Machine-learning estimates, not calculations

ML-estimated r2SCAN predicts that Sb in interstitial configuration in the +1 charge state in GaP (zinc-blende) has a migration enthalpy of 0.89 eV.

estimated HSE06 gives Fe_i carrying total charge +3 in ZnSe (zinc-blende) a migration barrier of 0.92 eV.

estimated HSE06 gives P on interstitial sites in the 0 charge state in GaSb (zinc-blende) a hopping barrier for long-range diffusion of 0.57 eV.

ML-estimated r2SCAN predicts that the N interstitial with charge +1 in SiC (P63mc) (4H) has a migration barrier of 2.48 eV.

ML-r2SCAN gives the Mo_C-V_C pair in rock-salt TaC a hopping barrier for long-range diffusion of 3.95 eV.

ML-estimated r2SCAN gives N atom at an interstitial site, q = +2 in SnO2 (rutile) a diffusion barrier of 1.07 eV.

estimated r2SCAN gives Sc on interstitial sites in charge state +3 in HfZrO4 (Pc) (ordered ferroelectric) an energy barrier for diffusion (excluding formation) of 2.44 eV.